Machine-learning estimates, not calculations

When Be at the Si position next to vanadium at the C position in 4H-SiC is calculated with estimated HSE06 (remark: shallow levels aren't counted), the transition level ε(+2/+1) measured down from the CBM is 2.88 eV. We ran ML-predicted HSE06 on Mg on Hf's site next to Mo on Hf's site in monoclinic HfO2 in P21/c and found that its binding energy for Fermi energy at mid-gap (isolated defects minus complex) is 0.9 eV. When Fe at the Al position next to Mg at the Al position in alpha-Al2O3 in R-3c is calculated with surrogate HSE06 (remark: shallow levels aren't counted), the transition level ε(+2/+1) measured from the VBM is 0.16 eV.